ML-r²SCAN gives the Nb₄MoO₁₂(101̄) surface (C2/m) a surface energy per unit area of 0.76 J/m2. ML-HSE06 predicts that ordered Cd₀.₅Zn₀.₅S (Cm) has an optical dielectric constant of 5.16. ML-r²SCAN predicts that the KAgMn₂O₆(101̄) surface (P2/m) has a surface energy per unit area of 0.46 J/m2. ML-r2SCAN+rVV10 gives ordered ZnSe₀.₈S₀.₂ (I4̄) a modulus of elasticity in shear of 30.9 GPa. ML-r2SCAN+rVV10 gives Rb₂NaH₃I₂BrF₂₁ (P1̄) an electron effective mass of 10.6 m₀. ML-optB86b-vdW predicts that Rb₂MnTe₂ (Ibam) has a formation energy per atom of -0.80 eV atom⁻¹. ML-r²SCAN predicts that magnesium in titanium at 600 K has a free energy of solute segregation to grain boundaries of -0.17 eV. ML-r²SCAN gives the Sr₂YVO₆(112̄) surface (C2/m) (from the bulk band edges) an ionisation energy of 6.00 eV. ML-r2SCAN+rVV10 with HSE06 band edges predicts that the TiS₃ monolayer/Cu(111) interface (remark: this method failed a lab check) has an n-type Schottky barrier of 0.19 eV. ML-HSE06 + SOC gives Al₀.₉₃₇₅In₀.₀₆₂₅N/In₀.₁₈₇₅Al₀.₀₆₂₅Ga₀.₇₅N (substrate: GaN(101̄0)) (remark: this method failed a lab check) a CBO (second layer relative to the first layer) of -1.21 eV. ML-HSE06 + SOC predicts that Zn₀.₈₁₂₅Hg₀.₁₈₇₅Se/Mg₀.₈₇₅Hg₀.₁₂₅S (substrate: Cd₀.₁₈₇₅Mg₀.₈₁₂₅S(110)) (remark: this method failed a lab check) has a VBO (first layer relative to the second layer) of 1.35 eV. ML-PBE0 predicts that C₉H₁₁O₃N (P1) has a predicted band gap of 5.58 eV. ML-r2SCAN+rVV10 predicts that CSb₃ (C2/m) has a modulus of elasticity in shear of 18.8 GPa. ML-r2SCAN+rVV10 predicts that P63/mmc MoTe2(0001) on Fm-3m LiI(100) (remark: this method failed a lab check) has a work of separation of 0.24 J/m2. ML-r2SCAN+rVV10 predicts that amorphous Ge–As–Te (30 at.% Ge, 14 at.% As and 56 at.% Te) (remark: a learned potential made the glass) has a volumetric mass density of 5.32 g/cm3. ML-r2SCAN and r2SCAN+rVV10 predicts that Ba₂SnS₄ (Pnma) has an optical dielectric constant of 4.81. ML-DD-RSH-CAM predicts that N on O's site in Cs2NpO4(O2) (Immm) (remark: further charges may be stable) has a (0/-) level relative to the valence band maximum of 4.08 eV. ML-r2SCAN+rVV10 predicts that the Ca₂ZnO₂Br₂(101) surface (I4/mmm) has an ionisation energy of 5.51 eV. ML-r2SCAN+rVV10 gives amorphous titanium gallium tantalum oxide (Ga/(Ti+Ga+Ta) = 0.15, Ta/(Ti+Ga+Ta) = 0.09) (remark: a learned potential made the glass) an E-modulus of 118 GPa. ML-r²SCAN predicts that amorphous Zn–Ge–Te–Se (8 at.% Zn, 51 at.% Ge, 28 at.% Te and 13 at.% Se) (remark: a learned potential made the glass) has a static k value of 24.5. ML-r2SCAN+rVV10 with HSE06 band edges predicts that rhombohedral BaSiF₆(112̄0) on cubic SiGe(110) has a VBO (film relative to the substrate) of -6.28 eV. ML-r2SCAN+rVV10 gives the SrCaAg₂Cl₆(0001) surface (R3) (from the bulk band edges) an ionisation energy of 7.06 eV. ML-RPBE predicts that the (001) surface of KAg2Bi2 (P4/nmm) has an Ead of C using RPBE of 4.66 eV. ML-r²SCAN gives the Ti₄RuIn(010) surface (Cmmm) a surface energy per unit area of 1.69 J/m2. ML-r2SCAN+U and HSE06 gives Bi2FeMnO6 (P21) a total (electronic + ionic) dielectric constant of 42.5. ML-r2SCAN+rVV10 predicts that Rb₄AuI₃ (Im3̄m) has an electron effective mass of 0.59 m₀. ML-r2SCAN+rVV10 gives the Ba₇Ga₄Sb₉(010) surface (Pmmn) an electron work function of 3.04 eV. ML-HSE06 gives KSr₄Al₃(BO₃)₆ (R3̄) an optical dielectric constant of 2.68. ML-r2SCAN+rVV10 predicts that amorphous As12B10Se78 (remark: a learned potential made the glass) has a volumetric mass density of 4.10 g/cm3. ML-r2SCAN+rVV10 predicts that the tetragonal CrO₂(101)/tetragonal Ba₂CaWO₆(001) interface (remark: this method failed a lab check) has a work of separation of 1.65 J/m2. ML-HSE06 predicts that NaHgO₂ (P2₁/c) has a predicted band gap of 2.17 eV. ML-r2SCAN+rVV10 gives Y₆AlBi₂ (P6̄2m) a plasma energy of 1.78 eV.